Machine-learning estimates, not calculations

| compound | theory | remark | work of separation [J/m^2] |
|---|---|---|---|
| Ti-ended Ti₅Si₃(0001)/Be(0001) interface | ML-estimated r2SCAN+rVV10 | this method has passed no lab check, and failed one on pairs that react | 3.1 |
| P63/mmc Er(0001) on P-3m1 MgCl2(0001) | ML-estimated r2SCAN+rVV10 | this method failed a lab check: work of separation | 0.4 |
| TiIr₃(111) deposited on Ti₂GaN(0001) | ML-estimated r2SCAN+rVV10 | - | 6 |
| P42/mnm CoGa3(100) on P63/mmc BaAgP(10-10) | ML-estimated r2SCAN+rVV10 | this method failed a lab check: work of separation | 1.4 |
| ZnV₂O₆(201) deposited on YOF(0001) | ML-estimated r2SCAN+rVV10 | - | 0.6 |
| Li(100) deposited on HfGe₂(010) | ML-estimated r2SCAN+rVV10 | - | 2.2 |
| BiOCl(001)/Cu(111) interface | ML-estimated r2SCAN+rVV10 | this method failed a lab check: a work of adhesion's change between two substrates | 0.4 |
| Mo₃Ge(100) deposited on Co₂Si(100) | ML-estimated r2SCAN+rVV10 | - | 5.4 |
| rhombohedral MoS₂(0001) deposited on RuGa₂(001) | ML-estimated r2SCAN+rVV10 | - | 0.7 |
| Ni₂Si(001) deposited on CuBSe₂(101) | ML-estimated r2SCAN+rVV10 | this method failed a lab check: work of separation | 2.1 |
| Im-3m Ta(110) on P63/mmc LaSeF(10-12) | ML-estimated r2SCAN+rVV10 | this method failed a lab check: work of separation | 1.8 |
| TiW(100) [bcc (100)] deposited on ZrSi₂(010) | ML-estimated r2SCAN+rVV10 | - | 4.4 |